In2TeSe2 (space group I41md, tetragonal); ML-r²SCAN+rVV10; vibrational free energy F_vib at T = 200 K: -15.8 meV atom⁻¹
CaMgSnO4 (space group Imma, orthorhombic); ML-DFT-r2SCAN; vibrational free energy F_vib at T = 200 K: 57.0 meV atom⁻¹
CaZnSn2 (space group Cmcm, orthorhombic); ML-DFT-r2SCAN; vibrational free energy F_vib at T = 200 K: -14.5 meV atom⁻¹
Ba4SrTi2Cu3O12 (space group Pm-3n); ML-DFT-r2SCAN; vibrational free energy F_vib at T = 200 K: 38.5 meV atom⁻¹
K2TlFe(NO2)6 (space group Fm-3, cubic); ML-r²SCAN+U; vibrational free energy F_vib at T = 200 K: 66.6 meV atom⁻¹
Ca2NiP2 (space group Ibam, orthorhombic); ML-DFT-r2SCAN; vibrational free energy F_vib at T = 200 K: 19.7 meV atom⁻¹
AgCd2AlS4 (space group I-42m, tetragonal); ML-DFT-r2SCAN; vibrational free energy F_vib at T = 200 K: 10.7 meV atom⁻¹
Ta3Ti5B8Pd4 (space group Cmmm, orthorhombic); ML-DFT-r2SCAN; vibrational free energy F_vib at T = 200 K: 52.7 meV atom⁻¹
Bi2PdMnO6 (space group C2/c, monoclinic); ML-r²SCAN+U; vibrational free energy F_vib at T = 200 K: 40.0 meV atom⁻¹
Y3Ti5Mo2N10 (space group P63/mmc, hexagonal); ML-DFT-r2SCAN; vibrational free energy F_vib at T = 200 K: 61.5 meV atom⁻¹
Cu3Sb8SnS16 (space group R3m, rhombohedral); ML-DFT-r2SCAN; vibrational free energy F_vib at T = 200 K: 4.3 meV atom⁻¹
GaNbS2 (space group P-6m2, hexagonal); ML-DFT-r2SCAN; vibrational free energy F_vib at T = 200 K: 20.5 meV atom⁻¹